# A fitted model's guesses for real and hypothetical materials (not simulated directly)

With ML-r2SCAN+D3, we obtain for amorphous Ge30Ga9Se55S6 (remark: a learned potential made the glass) a ΔE_form of -0.3 eV per atom.
With ML-r2SCAN+D3, we obtain for amorphous As23Ge31Se35Sb11 (remark: a learned potential made the glass) a ΔE_form of 0.0 eV per atom.
Calculations on glassy GeSiSe (atomic ratio Ge:Si:Se = 47:12:41) with ML-r2SCAN+D3 (remark: a learned potential made the glass) yield a ΔE_form of -0.1 eV per atom.
With ML-r2SCAN+D3, we obtain for glassy SeS (atomic ratio Se:S = 71:29) (remark: a learned potential made the glass) a ΔE_form of 0.1 eV per atom.
With ML-r2SCAN+D3, we obtain for glassy GeSe (atomic ratio Ge:Se = 26:74) (remark: a learned potential made the glass) a ΔE_form of -0.1 eV per atom.
With ML-DFT-r2SCAN, we obtain for amorphous magnesium silicon tantalum oxynitride (Mg0.43Si0.43Ta0.14O1.133N0.338) (remark: a learned potential made the glass) a ΔE_form of -2.5 eV per atom.
With ML-DFT-r2SCAN, we obtain for glassy Si₂₀.₉Al₁₃.₈Sr₂.₆O₅₇.₆N₅ (remark: a learned potential made the glass) a ΔE_form of -2.9 eV per atom.
Calculations on amorphous Ge68Ta32 oxide with ML-DFT-r2SCAN (remark: a learned potential made the glass) yield a ΔE_form of -2.4 eV per atom.
Calculations on glassy SiSeS (atomic ratio Si:Se:S = 9:56:35) with ML-r2SCAN+D3 (remark: a learned potential made the glass) yield a ΔE_form of -0.1 eV per atom.
Calculations on glassy GeAsSbSe (atomic ratio Ge:As:Sb:Se = 8:3:10:79) with ML-r2SCAN+D3 (remark: a learned potential made the glass) yield a ΔE_form of 0.0 eV per atom.
With ML-r2SCAN+D3, we obtain for glassy GaSbTeSe (atomic ratio Ga:Sb:Te:Se = 34:24:18:24) (remark: a learned potential made the glass) a ΔE_form of -0.3 eV per atom.
Calculations on amorphous Al49Ta44Si7 oxide with ML-DFT-r2SCAN (remark: a learned potential made the glass) yield a ΔE_form of -3.0 eV per atom.
With ML-DFT-r2SCAN, we obtain for glassy Si₃₁.₉Ta₂.₄O₅₇.₉N₇.₉ (remark: a learned potential made the glass) a ΔE_form of -2.6 eV per atom.
Calculations on glassy Si₂₉.₆Mg₈.₄O₅₀.₉N₁₁.₂ with ML-DFT-r2SCAN (remark: a learned potential made the glass) yield a ΔE_form of -2.5 eV per atom.
With ML-DFT-r2SCAN, we obtain for amorphous Zn73Ta16Al11 oxynitride with 28% N (remark: a learned potential made the glass) a ΔE_form of -1.7 eV per atom.
With ML-DFT-r2SCAN, we obtain for amorphous Si50La42Ti8 oxynitride with 12% N (remark: a learned potential made the glass) a ΔE_form of -3.1 eV per atom.